According to ML-r²SCAN+rVV10 with HSE06 band edges, Bi₁₂SiO₂₀ (100) on top of InAs (110) has a valence offset (film less substrate) of -1.9 eV.
At the ML-r²SCAN+rVV10 with HSE06 band edges level, Fm-3m ZrO2(110) on F-43m HoNiSb(110) (remark: 4f levels left out) shows a valence offset (film less substrate) of -4.1 eV.
At the ML-r²SCAN+rVV10 with HSE06 band edges level, InBr (010) on top of ZnGa₂S₄ (100) shows a valence offset (film less substrate) of 3.1 eV.
At the ML-r²SCAN+rVV10 with HSE06 band edges level, Sb₂Se₃ (100) on top of RbLaO₂ (0001) shows a valence offset (film less substrate) of -0.6 eV.
According to ML-r²SCAN+rVV10 with HSE06 band edges, Cmcm Sr2Ta2O7(010) on P-4m2 AlInAs2(100) [zincblende (110)], fit 3 has a valence offset (film less substrate) of -3.9 eV.
According to ML-r²SCAN+rVV10 with HSE06 band edges, AgScSe₂ (10-10) on top of Sc₂Si₂O₇ (010) has a valence offset (film less substrate) of 3.2 eV.
According to ML-r²SCAN+rVV10 with HSE06 band edges, Sb₂S₃ (100) on top of ZnSb₂O₆ (100) has a valence offset (film less substrate) of 2.5 eV.
At the ML-r²SCAN+rVV10 with HSE06 band edges level, PtS₂ (0001) on top of trigonal La₂O₃ (0001) shows a valence offset (film less substrate) of 0.5 eV.
According to ML-r²SCAN+rVV10 with HSE06 band edges, Pnma SrHfO3(010) on I4/mmm Sr3Ti2O7(001) has a valence offset (film less substrate) of -0.2 eV.
According to ML-r²SCAN+rVV10 with HSE06 band edges, Ia-3 In2O3(100) on P21/c LaVO4(001) has a valence offset (film less substrate) of 0.8 eV.
According to ML-r²SCAN+rVV10 with HSE06 band edges, BaF₂ (111) on top of CuGaS₂ (110) has a valence offset (film less substrate) of -4.5 eV.
At the ML-r²SCAN+rVV10 with HSE06 band edges level, KCl (100) on top of WSe₂ (0001) shows a valence offset (film less substrate) of -2.2 eV.
At the ML-r²SCAN+rVV10 with HSE06 band edges level, Bi₂O₂Se (103) on top of La₂Hf₂O₇ (110) shows a valence offset (film less substrate) of 1.8 eV.
At the ML-r²SCAN+rVV10 with HSE06 band edges level, Li₂O (111) on top of BAs (110) shows a valence offset (film less substrate) of -0.5 eV.
At the ML-r²SCAN+rVV10 with HSE06 band edges level, Cu₃NbS₄ (110) on top of Si (110) shows a valence offset (film less substrate) of -1.0 eV.
According to ML-r²SCAN+rVV10 with HSE06 band edges, P42/nmc Zn3P2(001) on I-42d CuAlSe2(101) has a valence offset (film less substrate) of 0.9 eV.
According to ML-r²SCAN+rVV10 with HSE06 band edges, NaCl (100) on top of RbYS₂ (10-14) has a valence offset (film less substrate) of -2.5 eV.
At the ML-r²SCAN+rVV10 with HSE06 band edges level, RbNdS₂ (10-14) on top of Mg₃P₂ (100) (remark: 4f levels left out) shows a valence offset (film less substrate) of -1.0 eV.
According to ML-r²SCAN+rVV10 with HSE06 band edges, SrO (100) on top of RbYS₂ (10-14) has a valence offset (film less substrate) of -0.9 eV.
At the ML-r²SCAN+rVV10 with HSE06 band edges level, P-3m1 MgI2(0001) on Fm-3m BaS(100), fit 2 shows a valence offset (film less substrate) of -1.8 eV.
According to ML-r²SCAN+rVV10 with HSE06 band edges, Fm-3m MgO(100) on I41/amd ScVO4(110) has a valence offset (film less substrate) of 1.7 eV.
According to ML-r²SCAN+rVV10 with HSE06 band edges, ScAlN₂ (110) [wurtzite (10-10)] on top of PbS (100) has a valence offset (film less substrate) of -1.5 eV.
At the ML-r²SCAN+rVV10 with HSE06 band edges level, CdTe (110) on top of YAlO₃ (001) shows a valence offset (film less substrate) of 2.5 eV.
At the ML-r²SCAN+rVV10 with HSE06 band edges level, P-3m1 MgBr2(0001) on F-43m InAs(110) shows a valence offset (film less substrate) of -2.9 eV.
According to ML-r²SCAN+rVV10 with HSE06 band edges, P-3m1 La2O3(0001) on R-3c TeO3(0001) has a valence offset (film less substrate) of 1.8 eV.
According to ML-r²SCAN+rVV10 with HSE06 band edges, K₂O (111) on top of YOF (0001) has a valence offset (film less substrate) of 4.7 eV.
According to ML-r²SCAN+rVV10 with HSE06 band edges, P-43m Cu3NbSe4(110) on P63/mmc MoTe2(0001) has a valence offset (film less substrate) of 0.2 eV.
According to ML-r²SCAN+rVV10 with HSE06 band edges, RbYS₂ (10-14) on top of MgO (100) has a valence offset (film less substrate) of 1.3 eV.
At the ML-r²SCAN+rVV10 with HSE06 band edges level, Cu₂ZnSiS₄ (010) on top of CuGaSe₂ (110) shows a valence offset (film less substrate) of -0.5 eV.
According to ML-r²SCAN+rVV10 with HSE06 band edges, SbI₃ (01-12) on top of c-BN (100), coincidence cell 2 has a valence offset (film less substrate) of 1.0 eV.
At the ML-r²SCAN+rVV10 with HSE06 band edges level, TiO₂ (112) [I4₁/amd] on top of SnF₃ (100) shows a valence offset (film less substrate) of -0.6 eV.
At the ML-r²SCAN+rVV10 with HSE06 band edges level, perovskite CaSnO₃ (010) on top of SiO₂ (001) [P4₁2₁2] shows a valence offset (film less substrate) of 1.1 eV.